amorphous 61GeO2·39MgO / ML-r²SCAN (remark: a learned potential made the glass) / predicted bandgap energy with band tails included: 3.49 eV
amorphous Sb15S69Te16 / ML-HSE (remark: a learned potential made the glass) / predicted E_g (without band tails): 1.72 eV